Machine-learning estimates for real and hypothetical materials (not simulated directly).

ZnIr3 (space group Fm-3m) was studied in ML-r²SCAN, where its interband ε2 (3 eV) equals 16.

ReLi2Cl6 (space group R-3) was studied in ML-r²SCAN+rVV10 shifted to the HSE06 gap, where its onset of direct absorption at 1 per μm equals 3.2 eV.

Within ML-HSE06, rubidium hexafluorotitanate (Rb2TiF6) (space group P63mc) is found to have an electronic polarisability of 10 Å³ per formula unit.

Within ML-r²SCAN, InCr (space group Cmmm) is found to have an interband ε2 (1.25 eV) of 24.

Within ML-r²SCAN, Te3Pt2B2 (space group Cmce) is found to have a cohesive energy with spin-orbit coupling of 4.3 eV/atom.

Within ML-r²SCAN, Y5NaTe8 (space group I-4) is found to have a predicted least direct gap of 1.4 eV.

Within ML-r²SCAN, Ni9Al2Sb (space group P4/mmm) is found to have a lowest plasma frequency of 1.9 eV.

Within ML-r²SCAN, BiCuSn4 (space group I-42m) is found to have a highest plasma frequency of 4.5 eV.

Within ML-r²SCAN, SnGe2Si (space group I-42d) is found to have a size of hydrostatic d of 0.0 pC/N.

Within ML-r²SCAN+rVV10, Si5H7N9 (space group Pc) is found to have a bulk over shear modulus of 1.5.

Within ML-r²SCAN+U, Eu3Cu10Ge2O17 (space group P2/c) (remark: probably metallic, and in good metals electrons carry most of the heat) is found to have a minimum lattice thermal conductivity of 1.1 W/(m K).

N10H14 (space group P21/c) was studied in ML-r²SCAN+rVV10 shifted to the HSE06 gap, where its onset of direct absorption at 1 per μm equals 6.4 eV.